Estimates, from a fitted model

Each compound, then its ML-estimated lattice parameter a [Å]
Ta0.98Nb0.9408Mo0.0392V0.04C2 (space group Fm-3m) 4.493
Cl₉Rb₃Ti₂ (space group P6₃/m, no. 176) 8.05
niobium monotelluride (space group P6̄m2, no. 187) 3.798
AuBiPr (space group F4̄3m, no. 216) 5.995
Ga₂H₈Mg (space group P3̄m1, no. 164) 6.49
Nb₃Au₀.₄₇Pt₀.₅₃ (space group Pm3̄n, no. 223) 5.340
CeRu4Ga12 (space group Im-3) 8.04
CoCs₂F₆Rb (space group Fm3̄m, no. 225) 9.38
Cl₉Mo₂Tl₃ (space group P6₃/mmc, no. 194) 6.94
elpasolite Cs₂F₆KYb 8.70
Ce₀.₂₆Ti₂.₇₄SiC₂ (space group P6₃/mmc, no. 194) 3.403
Cu₉P₇Pd₃Pr₂ (space group P6̄, no. 174) 9.20
B₀.₉₃V₀.₀₇ (space group Im3̄m, no. 229) 6.74
CsW3I3Cl4 (space group P31c) 11.10
Ge₂Mn₂Zr (space group I4/mmm, no. 139) 3.966
KAg4O3 (space group P4/mmm) 4.934